formula & space group & case & functional & remark & result \\
\hline
Dy$_2$MnSe$_4$(110) surface & Fd$\bar{3}$m, cubic & from the bulk band edges & ML-r2SCAN+rVV10 & 4f levels left out & E$_{vac}$ − E$_{VBM}$ 6.18 eV \\
a-Zr$_{0.86}$Y$_{0.14}$O$_{1.93}$ & - & - & ML-r2SCAN with HSE06's shift & a learned potential made the glass; this method failed a lab check & predicted Tauc gap energy E$_T$ 5.11 eV \\
HfPt7 & I4/mmm & (411) surface & ML-r2SCAN & - & surface energy 1.97 J m⁻² \\
lead pyroantimonate(1$\bar{1}$1) surface & P$\bar{1}$, triclinic & - & ML-PBEsol & - & surface energy 0.48 J m⁻² \\
a-Si$_{0.63}$P$_{0.18}$Hf$_{0.19}$O$_{2.09}$ & - & - & ML-r2SCAN with HSE06's shift & a learned potential made the glass; this method failed a lab check & predicted Tauc gap energy E$_T$ 6.56 eV \\
Ti$_5$TaIn$_2$ & I4/mmm, tetragonal & - & ML-r2SCAN & - & Drude plasma frequency 2.53 eV \\
Ca2Mg3ZnW2N8 & I41/a & - & ML-r2SCAN, averaged at 300 K, over all directions & - & mean hole effective mass m$_h$* 3.8 m_e \\
Y(0001)–ML GaSe interface & - & - & ML-r2SCAN+rVV10 & - & unrelaxed work of separation W$_{sep}$ 4.73 J m⁻² \\